Rough figures, taken from calculations and perturbed at random

When Fe on Ga's site next to interstitial Ga in wurtzite GaN in P63mc is calculated with approximate hybrid DFT (HSE06) (remark: Fe_Ga–Ga_i(+2) has rearranged away from the named sites; Fe_Ga–Ga_i(+1) has rearranged away from the named sites), the ε(2+/+) − E_v is 1.54 eV.
We ran approximate hybrid DFT (HSE06) on the F interstitial next to N incorporated on the O sublattice (Fᵢ–N_O) in m-zirconia (remark: N_O–F_i(+6) can rearrange into a lower defect; the host may rearrange around N_O–F_i(+6); N_O–F_i(+6) may not be converged; N_O–F_i can rearrange into a lower defect; F_i(+1) can rearrange into a lower defect; F_i can rearrange into a lower defect) and found that its pairing energy ((N_O-Fᵢ)•••••• formed from N_O••••• + Fᵢ•, positive if bound) is 1.71 eV.
We ran approximate hybrid DFT (HSE06) on Sn on Hf's site next to a vacancy of Hf in monoclinic HfO2 in P21/c (remark: the host may rearrange around Sn_Hf–v_Hf(0); Sn_Hf–v_Hf can rearrange into a lower defect; the host may rearrange around v_Hf(0)) and found that its pairing energy ((Sn_Hf-Vac_Hf)× formed from Sn_Hf× + Vac_Hf×, positive if bound) is -0.74 eV.